Estimates for ideal, clean interfaces

YAg(110) on top of LaYO3(001) was studied in ML-predicted r2SCAN+rVV10 (remark: this method failed a lab check: work of separation), where its interfacial work of separation equals 1.95 J/m2. Sb2Te(0001) on top of rock-salt NbN(100) was studied in ML-predicted r2SCAN+rVV10, where its interfacial work of separation equals 0.83 J/m2. PrN(100) on top of BaF2(111) was studied in ML-predicted r2SCAN+rVV10, where its interfacial work of separation equals 0.56 J/m2. Within ML-predicted r2SCAN+rVV10, TiS3(001) on top of MnO2(110) is found to have an interfacial work of separation of 0.46 J/m2. β-Co(111) on top of IrO2(110) was studied in ML-predicted r2SCAN+rVV10, where its interfacial work of separation equals 2.75 J/m2. Ni2Ge(001) on top of MoN(11-20) was studied in ML-predicted r2SCAN+rVV10, where its interfacial work of separation equals 3.7 J/m2. VN(100) on top of SnTe(110) was studied in ML-predicted r2SCAN+rVV10 (remark: this method failed a lab check: work of separation), where its interfacial work of separation equals 0.68 J/m2. Within ML-predicted r2SCAN+rVV10, P2/c ScTaO4(110) on P2/c MgWO4(110) is found to have an interfacial work of separation of 1.65 J/m2. Mo3Ga(110) on top of ZrTe2(0001) was studied in ML-predicted r2SCAN+rVV10, where its interfacial work of separation equals 2.04 J/m2. Cmcm FeAl6(111) on P213 PdGa(100) was studied in ML-predicted r2SCAN+rVV10, where its interfacial work of separation equals 2.65 J/m2. R-3m SrSn2As2(0001) on F-43m InP(111)B was studied in ML-predicted r2SCAN+rVV10 (remark: this method failed a lab check: work of separation), where its interfacial work of separation equals 0.49 J/m2. Within ML-predicted r2SCAN+rVV10, Im-3m Na(100) on I4/mmm Sr2ZnN2(001) (remark: this method failed a lab check: work of separation) is found to have an interfacial work of separation of 0.52 J/m2. Li(110) on top of LaCuO2(11-20) was studied in ML-predicted r2SCAN+rVV10 (remark: this method failed a lab check: work of separation), where its interfacial work of separation equals 0.99 J/m2. Within ML-predicted r2SCAN+rVV10, the Co(0001)/B-ended aluminium diboride-type TiB2(0001) interface (remark: this method has passed no lab check, and failed one on pairs that react) is found to have an interfacial work of separation of 5.17 J/m2. Within ML-predicted r2SCAN+rVV10, Ag(110) on top of ZnCr2O4(110) (remark: this method failed a lab check: work of separation) is found to have an interfacial work of separation of 1.33 J/m2. Fm-3m Au(110) on R-3m HgIn(10-14) was studied in ML-predicted r2SCAN+rVV10, where its interfacial work of separation equals 2 J/m2. AlTi4N3(0001) on top of NbRh3(111) was studied in ML-predicted r2SCAN+rVV10, where its interfacial work of separation equals 5.44 J/m2. Within ML-predicted r2SCAN+rVV10, C2/m Ni3Sn4(100) on Pnma LaBO3(101) (remark: this method failed a lab check: work of separation) is found to have an interfacial work of separation of 0.96 J/m2. Sr(10-10) on top of ScSb(100) was studied in ML-predicted r2SCAN+rVV10, where its interfacial work of separation equals 1.16 J/m2. MgAu(111) on top of Li2Te(111) was studied in ML-predicted r2SCAN+rVV10 (remark: this method failed a lab check: work of separation), where its interfacial work of separation equals 0.94 J/m2. Within ML-predicted r2SCAN+rVV10, WSi2(001) on top of cubic HfO2(110) (remark: this method failed a lab check: work of separation) is found to have an interfacial work of separation of 1.77 J/m2. Au(001) on YSi(010) (CrB structure) was studied in ML-predicted r2SCAN+rVV10 (remark: this method has passed no lab check, and failed one on pairs that react), where its interfacial work of separation equals 2.6 J/m2. Within ML-predicted r2SCAN+rVV10, Co2Si(001) on top of LaNi2(100) is found to have an interfacial work of separation of 3.39 J/m2. Within ML-predicted r2SCAN+rVV10, ZnSnSb2(100) on top of BaS(100) is found to have an interfacial work of separation of 0.29 J/m2.